Estimates, from a fitted model

Columns: ML-estimated elastic constant C13 [GPa]; ML-estimated thermal conductivity [W/(m K)]; ML-estimated T_m [kelvin]; ML-estimated hardness [GPa]; ML-estimated formation enthalpy [eV per atom]
Mo₅PLa₂ = 90, 8.2, 1800, 6.1, -0.29
Be0.04Cu0.96O = 120, 5.9, 1400, 5.0, -0.87
CaZn(CO₃)₂ = 67, 3.11, 1200, 4.1, -2.10
NdZn₅Rh = 65, 26.9, 1300, 4.5, -0.46
Co₀.₂Cu₁.₈DySi₂ = 80, 41.2, 1700, 5.4, -0.59
Re₀.₇₅Pt₀.₂₅ = 210, 40.8, 2800, 7.1, -0.20
LaCo₂B₂C = 120, 23.6, 1900, 11, -0.44
Ba₃PdBr₃F₅ = 30, 1.20, 1100, 2.0, -3.02
rubidium magnesium triiodide = 7.1, 0.52, 740, 0.64, -1.48
CsNaWO4 = 20, 1.19, 1100, 2.3, -2.32
NbGa₂ = 69, 15.7, 1600, 5.5, -0.32
Sn₀.₉₆Ag₀.₀₄O = 16, 3.87, 1100, 2.7, -1.42
LiBrO₃ = 17, 1.43, 570, 2.6, -0.74
LiF₂ = 19, 3.31, 520, 1.3, -1.97
W5SiP2 = 210, 13.7, 2200, 15, -0.26
Al₀.₃₆Sc₀.₆₄N = 110, 8.5, 2400, 18, -1.92